# Neural-network predictions for possibly hypothetical materials (not simulated directly)

formula; symmetry; method; remark; result
Zr (10-10) [P6₃/mmc] on a CaSb₂O₆ (11-20) [P-31m] substrate, lattice match 2; -; ML-r2SCAN+rVV10; this method failed a lab check; work of separation W_sep 5.9 J/m^2
Ca3Rh2Bi3; Cmcm; ML-r2SCAN; -; formation energy -0.7 eV atom⁻¹